Surrogate-model predictions

estimated HSE run on fluorite CaF2, complex of oxygen at the fluorine position and magnesium at the calcium position finished: E_b for Mg_Ca^0 + O_F^0 ⇌ (Mg_Ca–O_F)^0 (isolated defects minus complex) = 0.32 eV
ML-r²SCAN run on ZrO2 [P21/c], Sn migration by the interstitial mechanism, monoclinic, charge +2 finished: migration barrier = 2.48 eV
estimated HSE run on InGaZnO4 [P2/m], complex of cadmium at the indium position and beryllium at the indium position, ordered alloy phase finished: E_b for Be_In^1+ + Cd_In^0 ⇌ (Be_In–Cd_In)^1+ (isolated defects minus complex) = 0.59 eV
surrogate HSE run on alpha-Al2O3 [R-3c], Ta on Al's site next to interstitial Cu (remark: shallow levels aren't counted) finished: transition level ε(1−/2−) measured from the VBM = 7.54 eV
estimated HSE run on sphalerite (ZnS), complex of niobium at the zinc position and nitrogen at the sulfur position finished: E_b for N_S^1- + Nb_Zn^1+ ⇌ (N_S–Nb_Zn)^0 (isolated defects minus complex) = 0.95 eV
ML-predicted HSE run on 4H-SiC, complex of interstitial nitrogen and magnesium at the silicon position (remark: shallow levels aren't counted) finished: transition level ε(1+/0) measured from the VBM = 0.57 eV
estimated HSE run on zinc-blende BAs, complex of lithium at the boron position and lanthanum at the boron position finished: E_b for La_B^0 + Li_B^1- ⇌ (La_B–Li_B)^1- (isolated defects minus complex) = 0.55 eV
ML-HSE run on HfSiO4 [I4_1/amd], complex of interstitial chlorine and sodium at the silicon position finished: E_b for Na_Si^3- + Cl_i^0 ⇌ (Na_Si–Cl_i)^3- (isolated defects minus complex) = 1.06 eV
ML-HSE run on zinc-blende ZnSe [F-43m], complex of sulfur at the selenium position and carbon at the zinc position finished: E_b for C_Zn^2- + S_Se^0 ⇌ (C_Zn–S_Se)^2- (isolated defects minus complex) = 0.54 eV
estimated HSE run on diamond cubic Si [Fd-3m], P on Si's site next to interstitial Na finished: E_b for neutral pair from neutral constituents (isolated defects minus complex) = 0.07 eV
ML-predicted HSE run on β-Ga2O3 [C2/m], complex of strontium at the gallium position and silicon at the gallium position finished: E_b for Si_Ga^1+ + Sr_Ga^1- ⇌ (Si_Ga–Sr_Ga)^0 (isolated defects minus complex) = 0.56 eV
estimated HSE run on rock-salt MgO, complex of cadmium at the magnesium position and cadmium at the magnesium position (remark: shallow levels aren't counted) finished: transition level ε(0/1−) measured from the VBM = 6.34 eV